Surrogate-model predictions for materials that may not exist (not first-principles results).

[ML-r²SCAN+rVV10] amorphous Sb24Ag10Ge11Te55 (remark: a learned potential made the glass): density (d) = 6.07 g/cm3
[ML-r²SCAN+rVV10] amorphous (TiO₂)₀.₄(SiO₂)₀.₃₉(ZrO₂)₀.₂₁ (remark: a learned potential made the glass): density (d) = 3.49 g/cm3
[ML-r²SCAN+rVV10] amorphous Al₀.₆₅Ta₀.₃₅O₀.₁₉₅N₁.₁₀₄ (remark: a learned potential made the glass): density (d) = 6.14 g/cm3
[ML-r²SCAN+rVV10] amorphous 37.9In₂O₃·23.4La₂O₃·38.7HfO₂ (remark: a learned potential made the glass): density (d) = 7.25 g/cm3
[ML-r²SCAN+rVV10] amorphous (Al₂O₃)₀.₉₇(La₂O₃)₀.₀₃ (remark: a learned potential made the glass): density (d) = 3.31 g/cm3
[ML-r2SCAN] amorphous Y83Ti17 (remark: a learned potential made the glass): density (d) = 4.55 g/cm3
[ML-r2SCAN] amorphous Fe66B13Si16P5 (remark: a learned potential made the glass): density (d) = 6.73 g/cm3
[ML-r²SCAN+rVV10] amorphous Ge₇Si₂₅Sb₄Te₆₄ (remark: a learned potential made the glass): density (d) = 4.64 g/cm3
[ML-r2SCAN] amorphous Co₆₆Fe₂₆Si₅B₃ (remark: a learned potential made the glass): density (d) = 8.24 g/cm3
[ML-r²SCAN+rVV10] amorphous 68.4SnO₂·23.7Al₂O₃·7.9Ga₂O₃ (remark: a learned potential made the glass): density (d) = 5.50 g/cm3
[ML-r²SCAN+rVV10] amorphous Nb50Ti24Si20Te6 oxide (remark: a learned potential made the glass): density (d) = 3.89 g/cm3
[ML-r²SCAN+rVV10] amorphous Ag₃₅Si₁₈As₁₀Se₃₇ (remark: a learned potential made the glass): density (d) = 5.87 g/cm3
[ML-r2SCAN] amorphous Zr49Pd51 (remark: a learned potential made the glass): density (d) = 8.40 g/cm3
[ML-r²SCAN+rVV10] amorphous Zn72Mg25Ga3 oxide (remark: a learned potential made the glass): density (d) = 4.85 g/cm3
[ML-r2SCAN] amorphous W54Pt16Co24B6 (remark: a learned potential made the glass): density (d) = 16.34 g/cm3
[ML-r²SCAN+rVV10] amorphous Hf₀.₃₆W₀.₃₆Pb₀.₂₈O₀.₈₃₂N₀.₈₃₂ (remark: a learned potential made the glass): density (d) = 8.51 g/cm3
[ML-r²SCAN+rVV10] amorphous Al₀.₄₃Hf₀.₃₇Si₀.₂O₁.₆₅₄N₀.₀₈₇ (remark: a learned potential made the glass): density (d) = 5.67 g/cm3
[ML-r²SCAN+rVV10] amorphous Al60Ge17B12Si11 oxide (remark: a learned potential made the glass): density (d) = 3.22 g/cm3
[ML-r²SCAN+rVV10] amorphous (In₂O₃)₀.₅₇(Ga₂O₃)₀.₄₃ (remark: a learned potential made the glass): density (d) = 6.25 g/cm3
[ML-r²SCAN+rVV10] amorphous (Ta₂O₅)₀.₇₀₆(Nb₂O₅)₀.₁₂₈(TiO₂)₀.₁₆₅ (remark: a learned potential made the glass): density (d) = 6.76 g/cm3
[ML-r²SCAN+rVV10] amorphous Te9As91 (remark: a learned potential made the glass): density (d) = 4.90 g/cm3
[ML-r²SCAN+rVV10] amorphous Si66La26Mg4H4 oxide (remark: a learned potential made the glass): density (d) = 3.61 g/cm3
[ML-r²SCAN+rVV10] amorphous Hf67Zr18Ga15 oxide (remark: a learned potential made the glass): density (d) = 8.23 g/cm3
[ML-r²SCAN+rVV10] amorphous Al77B19Zr4 oxide (remark: a learned potential made the glass): density (d) = 3.11 g/cm3
[ML-r²SCAN+rVV10] amorphous Sb₃₀Te₂₉S₄₁ (remark: a learned potential made the glass): density (d) = 4.75 g/cm3
[ML-r²SCAN+rVV10] amorphous 51.8Al₂O₃·18.2Sc₂O₃·11.8B₂O₃·18.2GeO₂ (remark: a learned potential made the glass): density (d) = 3.34 g/cm3
[ML-r²SCAN+rVV10] amorphous 73.7SiO₂·11.7B₂O₃·14.5SrO (remark: a learned potential made the glass): density (d) = 2.52 g/cm3
[ML-r²SCAN+rVV10] amorphous Te₆₄S₃₆ (remark: a learned potential made the glass): density (d) = 4.81 g/cm3
[ML-r²SCAN+rVV10] amorphous La77Ti18Sr5 oxide (remark: a learned potential made the glass): density (d) = 5.84 g/cm3
[ML-r²SCAN+rVV10] amorphous Si94Mg6 oxynitride with 26% N (remark: a learned potential made the glass): density (d) = 2.53 g/cm3
[ML-r²SCAN+rVV10] amorphous (HfO₂)₀.₈₇(ZrO₂)₀.₁₃ (remark: a learned potential made the glass): density (d) = 9.01 g/cm3
[ML-r²SCAN+rVV10] amorphous Ga₁₅Ge₄₉Si₁₇Se₁₉ (remark: a learned potential made the glass): density (d) = 4.77 g/cm3